HgSbO₃ (space group P3̄1m, #162) by ML-r²SCAN shifted to the HSE06 gap => no(589 nm) 2.15